Estimates for ideal, clean interfaces

Task: estimate the surrogate r2SCAN+rVV10 result for Fm-3m ThGe(100) on F-43m InP(110) (remark: this method failed a lab check: work of separation).
Answer: work of separation per unit area 1.15 J m⁻²

Task: estimate the surrogate r2SCAN+rVV10 result for tetragonal BaTiO3(100) grown on perovskite KMgH3(100).
Answer: work of separation per unit area 0.96 J m⁻²